Estimated by a model fitted to DFT

We ran ML-estimated r²SCAN+rVV10 on the NiAl(110)/MgCO3(10−14) (calcite structure) interface (remark: this method failed a lab check: a work of adhesion's change between two substrates) and found that its separation work is 0.48 J/m^2.
We ran ML-estimated r²SCAN+rVV10 on ScRh3(111) [Pm-3m] grown on TaS2(0001) [P63/mmc] and found that its ideal work of separation (W_sep) is 2.57 J/m^2.
We ran ML-estimated r²SCAN+rVV10 on MnGa(001) [P4/mmm] grown on BaMoO3(100) [Pm-3m] and found that its ideal work of separation (W_sep) is 3.4 J/m^2.
When Fm-3m YP(100) on Cmcm VB(010) is calculated with ML-estimated r²SCAN+rVV10, the ideal work of separation (W_sep) is 2.44 J/m^2.